# Neural-network predictions for real and hypothetical materials (not calculations)

[ML-r2SCAN+rVV10] glassy SiO2-doped SnO2 (19 mol% SiO2) (remark: a learned potential made the glass): formation energy E_f = -1.9 eV atom⁻¹
[ML-r2SCAN meta-GGA] Co2PtRh5 [C2]: ħω_p = 4.6 eV
[ML-r2SCAN with HSE06 band edges] AlSiCN [Pmn21], interstitial silicon (remark: further charges may be stable): E(+1/0) - E_VBM = 3.1 eV
[ML-r2SCAN meta-GGA] Y2Fe3CoB2Rh2 [C2]: ħω_p = 2.3 eV